ML-r²SCAN+rVV10 gives SrCa3Se4 [Immm, #71] a bulk modulus of 51.8 GPa.